Rough figures, taken from calculations and perturbed at random

{"compound": "monoclinic hafnium oxide", "system": "Al-Al pair (AlHf–AlHf)", "method": "approximate hybrid DFT (HSE06)", "complex binding energy for Al_Hf^× + Al_Hf^× → (Al_Hf-Al_Hf)^× (positive if bound) [eV]": 1.93}